# Surrogate-model predictions for possibly hypothetical materials

| crystal | theory | density [g/cm³] |
|---|---|---|
| amorphous Sc50Si50 oxynitride with 28% N | an ML model of a learned potential | 3.23 |
| Se-Ge-Sb glass (21 at.% Ge and 12 at.% Sb, balance Se) | an ML model of a learned potential | 4.31 |
| amorphous Ta73Si27 oxynitride with 11% N | an ML model of a learned potential | 5.69 |
| Se-Ge-Te-Sb glass (23 at.% Ge, 13 at.% Te and 11 at.% Sb, balance Se) | an ML model of a learned potential | 4.56 |
| SiYScON glass (28.8 at.% Si, 4.6 at.% Y, 1.8 at.% Sc, 60.3 at.% O and 4.5 at.% N) | an ML model of a learned potential | 2.69 |
| YAlSiON glass (20.7 at.% Y, 10.5 at.% Al, 11 at.% Si, 35.8 at.% O and 22 at.% N) | an ML model of a learned potential | 4.20 |
| amorphous As61La39 oxide | an ML model of a learned potential | 4.78 |
| silicon tantalum lanthanum oxide glass (Si0.54Ta0.25La0.21O2.02) | an ML model of a learned potential | 4.48 |
| SiScON glass (21.8 at.% Si, 17.8 at.% Sc, 40.5 at.% O and 19.9 at.% N) | an ML model of a learned potential | 3.18 |
| Ga-Si-Se-Ge glass (23 at.% Si, 23 at.% Se and 10 at.% Ge, balance Ga) | an ML model of a learned potential | 4.45 |
| Te-Si-Ga glass (20 at.% Si and 15 at.% Ga, balance Te) | an ML model of a learned potential | 4.59 |
| amorphous Ge32Sb35Te33 | an ML model of a learned potential | 5.70 |
| magnesium lanthanum titanium oxide glass (Mg0.72La0.21Ti0.07O1.175) | an ML model of a learned potential | 4.08 |
| amorphous Sr44Si32Al24 oxide | an ML model of a learned potential | 3.50 |
| MgSiON glass (26.5 at.% Mg, 19.2 at.% Si, 33.1 at.% O and 21.2 at.% N) | an ML model of a learned potential | 2.84 |
| lanthanum silicon titanium oxide glass (La0.55Si0.42Ti0.03O1.725) | an ML model of a learned potential | 4.81 |
| lanthanum germanium scandium oxide glass (La0.66Ge0.18Sc0.16O1.59) | an ML model of a learned potential | 5.42 |
| Al-Ta-O glass (cation ratio Al:Ta = 92:8) | an ML model of a learned potential | 3.56 |
| TaSiYON glass (17.4 at.% Ta, 10.4 at.% Si, 6.9 at.% Y, 46.3 at.% O and 18.9 at.% N) | an ML model of a learned potential | 6.01 |
| Se-As-Sb-Ge glass (33 at.% As, 14 at.% Sb and 12 at.% Ge, balance Se) | an ML model of a learned potential | 4.66 |
| As-Te-Ge-Ga-Se glass (28 at.% Te, 12 at.% Ge, 11 at.% Ga and 8 at.% Se, balance As) | an ML model of a learned potential | 4.99 |
| silicon magnesium aluminum oxide glass (Si0.51Mg0.39Al0.1O1.56) | an ML model of a learned potential | 2.56 |
| silicon aluminum tantalum oxide glass (Si0.67Al0.23Ta0.1O1.935) | an ML model of a learned potential | 2.78 |
| amorphous Ta50Al37Se13 oxide | an ML model of a learned potential | 5.28 |
| amorphous Si22Ge8Te45Se25 | an ML model of a learned potential | 4.15 |
| amorphous Ti54Se40Ta6 oxide | an ML model of a learned potential | 4.18 |
| Te-Ge-Sb glass (28 at.% Ge and 22 at.% Sb, balance Te) | an ML model of a learned potential | 5.75 |
| S-Se glass (11 at.% Se, balance S) | an ML model of a learned potential | 2.22 |
| S-As-Sb glass (17 at.% As and 15 at.% Sb, balance S) | an ML model of a learned potential | 3.24 |
| SiYTaON glass (23.3 at.% Si, 8.9 at.% Y, 4.8 at.% Ta, 44.7 at.% O and 18.3 at.% N) | an ML model of a learned potential | 4.10 |
| lanthanum silicon scandium oxide glass (La0.5Si0.32Sc0.18O1.66) | an ML model of a learned potential | 4.85 |
| amorphous Y50Al26Si24 oxynitride with 20% N | an ML model of a learned potential | 4.16 |